We used a machine-learned model to estimate what the named method would give for every value below; these are not calculations or measurements. Some random noise has been added.

Method: estimated HSE06; property: incremental binding energy (separate cluster and interstitial minus the combined complex, all neutral); structure: the defect in Ge (Fd-3m) made by adding an interstitial Zn atom to the Si2V cluster; value: 5.0 eV.
For interstitial Pt in the first coordination shell of one N atom in place of a host Si atom in SiGe (F-43m), the neutral binding energy (referenced to the two isolated neutral defects, positive if pairing is favoured) at the estimated HSE06 level of theory is 1.5 eV.
Estimated HSE06 predicts the neutral binding energy (referenced to the two isolated neutral defects, positive if pairing is favoured) for the first-neighbour pair formed by an extra N atom between lattice sites and an interstitial Zn atom in Si (Fd-3m) to be about 2.2 eV.
The estimated HSE06 number for the binding energy (cost of moving the two defects far apart, all species neutral) of Cr substituting for Si paired with Ni at an interstitial site at nearest-neighbour distance in SiGe (F-43m) is about 1.6 eV.
Turning to a monovacancy with one Te and two Ga substituted in its first shell in germanium, the estimated HSE06 overall cluster binding energy (all species neutral, positive when more stable than the fully separated parts) amounts to 3.6 eV.
Checked the estimated HSE06 defect binding energy (pair and separate parts all uncharged, positive means bound) for the first-neighbour pair formed by a single Mg atom replacing Si and the Nb_Ge substitutional defect in SiGe, ordered as zinc blende (the real alloy is random) and got about 1.9 eV.
[estimated HSE06] The association energy (energy released on pairing, with all species neutral) for the nearest-neighbour pair of a single Cd atom replacing Si and N occupying one Si site in SiGe is 1.1 eV.
In estimated HSE06, the defect-pair binding energy (all species neutral, positive for attraction) associated with the nearest-neighbour pair of an interstitial O atom and Na at a site normally held by Ge in germanium is 1.14 eV.
According to estimated HSE06, the interstitial binding energy (relative to the existing neutral cluster and a distant neutral interstitial, positive if bound) for a single Mo interstitial trapped by a vacant site bordered by two Se in substitutional positions in silicon equals 1.8 eV.
If estimated HSE06 is used for a defect pair in silicon with one Ca atom in place of a host Si atom next to an interstitial Ru atom, the resulting defect-pair binding energy (all species neutral, positive for attraction) is about 2.6 eV.
Based on estimated HSE06, the association energy (energy released on pairing, with all species neutral) for a complex of one Li atom in an interstitial position and the Fe_i defect at nearest-neighbour separation in SiGe, ordered as zinc blende (the real alloy is random) is estimated at 1.3 eV.
The pair binding strength (energy by which the neutral pair lies below its separate neutral constituents) obtained with estimated HSE06 for the 1NN complex of a single In atom replacing Ge with an extra vanadium atom between lattice sites in SiGe, ordered as zinc blende (the real alloy is random) is about 1.48 eV.
Estimated HSE06 puts the pairwise binding energy for a complex of substitutional O on the Ge site and an empty Si lattice site at nearest-neighbour separation in SiGe, ordered as zinc blende (the real alloy is random) (remark: all defects neutral) at 2.2 eV.
System: the C3SiV cluster in germanium (remark: all defects neutral); functional: estimated HSE06; total binding energy: about 0.7 eV.
Question: For the Ag_Ge substitutional defect and Zn substituting for Ge side by side in SiGe, ordered as zinc blende (the real alloy is random), what is the binding energy (separated minus paired, all defects neutral) in estimated HSE06? Answer: 0.3 eV.
Modelling silicon containing the Cu_i defect attached to a dopant-vacancy complex of composition As2V with estimated HSE06, one finds that the attachment energy (one extra neutral interstitial joining a neutral cluster, positive if bound) is about 3.4 eV.
